Surrogate-model predictions

When C on Hf's site next to Sn on Hf's site in monoclinic HfO2 (P21/c) is calculated with estimated HSE06 (remark: shallow levels aren't counted), the transition level (−2/−4) above E_v is 4.63 eV.

When Ti on Zr's site next to interstitial Be in monoclinic ZrO2 (P21/c) is calculated with ML-predicted HSE06, the association energy ((Ti_Zr-Beᵢ)⁰ from Ti_Zr⁻¹ + Beᵢ⁺¹, positive = bound) is 1.16 eV.

When C on N's site next to Y on Ga's site in wurtzite GaN (P63mc) is calculated with ML-predicted HSE06 (remark: shallow levels aren't counted), the transition level (+3/0) below E_c is 2.89 eV.

When F on O's site next to W on In's site in InGaZnO4 (P2/m) (an ordered alloy) is calculated with estimated HSE06, the association energy (neutral defects, positive = bound) is -0.35 eV.

When an I–Sn defect pair (IGe–SnGe) in diamond-cubic germanium (Fd-3m) is calculated with surrogate HSE06, the association energy ((I_Ge-Sn_Ge)⁺¹ from I_Ge⁺¹ + Sn_Ge⁰, positive = bound) is 0.22 eV.

We ran surrogate HSE06 on a Be–Si defect pair (BeMo–SiMo) in molybdenite (molybdenum disulfide) (P6₃/mmc) (remark: shallow levels aren't counted) and found that its double acceptor level (−1/−2) above E_v is 0.53 eV.

When P migration by the interstitial mechanism in In2O3 (Ia-3) (bixbyite, charge +3) is calculated with ML-estimated r2SCAN, the migration barrier is 1.62 eV.

When Li migration by the vacancy mechanism in NiSi (Pnma) (orthorhombic, on Ni's site, paired with a vacancy of Ni) is calculated with ML-predicted r2SCAN, the migration barrier is 2.25 eV.

When a Na–N defect pair (Na_Zn–Nᵢ) in B4 zinc oxide is calculated with ML-estimated HSE06, the association energy (Fermi energy at mid-gap, positive = bound) is 0.86 eV.

When Ca on W's site next to Se on S's site in 2H-WS2 (P63/mmc) is calculated with ML-estimated HSE06, the association energy ((Ca_W-Se_S)⁻¹ from Ca_W⁻¹ + Se_S⁰, positive = bound) is 0.12 eV.

When Ru-vacancy-assisted migration of Ru-site Y in hcp ruthenium is calculated with surrogate r2SCAN, the migration barrier is 2.64 eV.

When a C–vacancy defect pair (CAl–VO) in theta-alumina is calculated with estimated HSE06 (remark: shallow levels aren't counted), the transition level (+3/+1) above E_v is 2.85 eV.